Estimated by a model fitted to DFT

According to ML-r2SCAN+rVV10, La(001) on LaOCl(001) (matlockite structure) (remark: this method failed a lab check: a work of adhesion's change between two substrates) has a W$_{sep}$ of 0.61 J m⁻².
At the ML-r2SCAN+rVV10 level, Pnma NiGe(101) on P6/mmm YCu5(11-21) shows a W$_{sep}$ of 2.94 J m⁻².
At the ML-r2SCAN+rVV10 level, P-421m BaS3(101) on P63/mmc InSe(0001) shows a W$_{sep}$ of 0.28 J m⁻².
According to ML-r2SCAN+rVV10, Fd-3m HfW2(111) on Fddd RuGa2(001) (remark: this method failed a lab check: work of separation) has a W$_{sep}$ of 4.45 J m⁻².
According to ML-r2SCAN+rVV10, Hf$_2$Te(001) (C2/m)/TiRu(111) (Pm$\bar{3}$m) has a W$_{sep}$ of 2.49 J m⁻².
According to ML-r2SCAN+rVV10, MgAu(111) (Pm$\bar{3}$m)/magnesium germanium phosphide (110) (I$\bar{4}$2d) (remark: this method failed a lab check: work of separation) has a W$_{sep}$ of 1.38 J m⁻².
According to ML-r2SCAN+rVV10, zirconium silicon sulfide (001) (P4/nmm)/actinium dihydride (111) (Fm$\bar{3}$m) has a W$_{sep}$ of 1.34 J m⁻².
At the ML-r2SCAN+rVV10 level, TbHg(100) (Pm$\bar{3}$m)/AlTi$_4$N$_3$(0001) (P6$_3$/mmc) shows a W$_{sep}$ of 3.41 J m⁻².